Estimated by a model fitted to DFT

| crystal | functional | remark | work of separation per unit area [J/m2] |
|---|---|---|---|
| hexagonal Mg (0001)/γ′-Cu<sub>3</sub>Al (001) interface | ML-r2SCAN+rVV10 | - | 2.11 |
| monoclinic Pt<sub>6</sub>Si<sub>5</sub> (001)/hcp Lu (0001) interface | ML-r2SCAN+rVV10 | - | 4.59 |
| cubic HfRu (110)/hexagonal Si<sub>3</sub>N<sub>4</sub> (10-10) interface | ML-r2SCAN+rVV10 | this method failed a lab check: work of separation | 3.7 |
| monoclinic TaSb<sub>2</sub> (001)/hexagonal ZrNi<sub>3</sub> (10-10) interface | ML-r2SCAN+rVV10 | - | 3.78 |